These calculated values have been blurred a little, so none is exact.

For a system consisting of hydrogen at an interstitial site paired with nitrogen on the oxygen site (Hᵢ–N_O) in rutile germanium(IV) oxide (P4₂/mnm) (remark: N_O–H_i(+6) can rearrange into a lower defect; N_O–H_i(+6) may not be converged; N_O–H_i(+4) may not be converged; the host may rearrange around N_O–H_i(+6)), the approximate PBE0 (+6/+4) transition level above the valence band is 0.5 eV.
The approximate hybrid DFT (HSE06) result for the (+1/0) donor level above the valence band of Al on Ge's site next to F on O's site in alpha-quartz GeO2 (P3121) is about 0.9 eV.
For N on O's site next to Si on Ge's site in rutile GeO2 (P42/mnm), approximate hybrid DFT (HSE06) gives the (0/-1) acceptor level above the valence band as 2.78 eV.
As for hydrogen at an interstitial site paired with a nitrogen vacancy defect (Hᵢ–Vac_N) in h-boron nitride, the (+2/0) transition level above the valence band with approximate hybrid DFT (HSE06) comes out at about 1.17 eV.
The (+2/+1) double donor level above the valence band for an indium vacancy defect paired with hafnium on the indium site (Vac_In–Hf_In) in bixbyite diindium trioxide (Ia-3) (remark: Hf_In–v_In(+2) can rearrange into a lower defect; the host may rearrange around Hf_In–v_In(+2); the host may rearrange around Hf_In–v_In(+1)), according to approximate PBE0, is 0.93 eV.
